Machine-learning estimates, not calculations

Task: estimate the ML-estimated r²SCAN+rVV10 result for cubic PbTiO3(110) covered by tetragonal AgIn5Se8(001).
Answer: ideal work of separation 0.59 J/m2

Q: What does ML-estimated r²SCAN+rVV10 give for an Ag(001) coating on W2B(101) (CuAl2 type) (remark: this method has passed no lab check, and failed one on pairs that react)?
A: The ideal work of separation is 2.98 J/m2.

Q: What does ML-estimated r²SCAN+rVV10 give for cubic VH2(110) covered by L12 ScRh3(100)?
A: The ideal work of separation is 3.92 J/m2.

Q: What does ML-estimated r²SCAN+rVV10 give for cubic TbHg(100) covered by cubic Ni3Ge(111)?
A: The ideal work of separation is 3.23 J/m2.

Task: estimate the ML-estimated r²SCAN+rVV10 result for cubic CaTe(100) covered by fcc Cu(100) (remark: this method failed a lab check: work of separation).
Answer: ideal work of separation 1.06 J/m2

Q: What does ML-estimated r²SCAN+rVV10 give for P-3m1 MgBe2N2(10-11) on I4/mcm KInTe2(110)?
A: The ideal work of separation is 0.38 J/m2.

Q: What does ML-estimated r²SCAN+rVV10 give for orthorhombic ScSi(001) covered by B2 VTc(110)?
A: The ideal work of separation is 3.6 J/m2.

Q: What does ML-estimated r²SCAN+rVV10 give for tetragonal AcOBr(001) covered by β-Zr2N2S(0001)?
A: The ideal work of separation is 0.28 J/m2.

Task: estimate the ML-estimated r²SCAN+rVV10 result for I4/m Nb5Se4(110) on Cmcm InPO4(010) (remark: this method failed a lab check: work of separation).
Answer: ideal work of separation 1.24 J/m2

Q: What does ML-estimated r²SCAN+rVV10 give for an Al(001) coating on OsB2(110) (ruthenium diboride type) (remark: this method has passed no lab check, and failed one on pairs that react)?
A: The ideal work of separation is 2.81 J/m2.

Task: estimate the ML-estimated r²SCAN+rVV10 result for a W(110) coating on Sr-terminated SrZrO3(010) (orthorhombic perovskite type) (remark: this method failed a lab check: a work of adhesion's change between two substrates).
Answer: ideal work of separation 1.25 J/m2

Task: estimate the ML-estimated r²SCAN+rVV10 result for cubic RbI(100) covered by tetragonal TiAl3(001) (remark: this method failed a lab check: work of separation).
Answer: ideal work of separation 0.5 J/m2

Q: What does ML-estimated r²SCAN+rVV10 give for monoclinic Bi2In4S9(001) covered by CsCl-type TlCl(110)?
A: The ideal work of separation is 0.59 J/m2.

Task: estimate the ML-estimated r²SCAN+rVV10 result for rhombohedral Bi2Se3(0001) covered by tetragonal InPS4(100).
Answer: ideal work of separation 0.17 J/m2

Q: What does ML-estimated r²SCAN+rVV10 give for orthorhombic BaPdS2(110) covered by orthorhombic SrN6(001)?
A: The ideal work of separation is 0.4 J/m2.

Q: What does ML-estimated r²SCAN+rVV10 give for α-Al(100) covered by rhombohedral Pd20Te7(11-20)?
A: The ideal work of separation is 3.16 J/m2.

Task: estimate the ML-estimated r²SCAN+rVV10 result for Pm-3m RuAl(110) on F-43m GaSb(110) (remark: this method failed a lab check: work of separation).
Answer: ideal work of separation 2.34 J/m2

Q: What does ML-estimated r²SCAN+rVV10 give for trigonal SrGeTeO6(0001) covered by face-centered cubic Ni(110) (remark: this method failed a lab check: work of separation)?
A: The ideal work of separation is 0.48 J/m2.

Q: What does ML-estimated r²SCAN+rVV10 give for Td-WTe2(001) covered by monoclinic Ni3Sn4(100)?
A: The ideal work of separation is 0.98 J/m2.

Q: What does ML-estimated r²SCAN+rVV10 give for P63/mmc Tm(0001) on P63/mcm Ta5N6(0001)?
A: The ideal work of separation is 3.33 J/m2.

Q: What does ML-estimated r²SCAN+rVV10 give for rhombohedral AlF3(11-20) covered by orthorhombic FeP2(010)?
A: The ideal work of separation is 0.49 J/m2.

Task: estimate the ML-estimated r²SCAN+rVV10 result for rhombohedral RbSmSe2(10-14) covered by trigonal SrMg2Bi2(0001).
Answer: ideal work of separation 0.66 J/m2

Q: What does ML-estimated r²SCAN+rVV10 give for Pnma TiSi(001) on Fm-3m Ni(111)?
A: The ideal work of separation is 3.76 J/m2.

Task: estimate the ML-estimated r²SCAN+rVV10 result for M'-GdTaO4(001) covered by monoclinic HfS3(001).
Answer: ideal work of separation 0.31 J/m2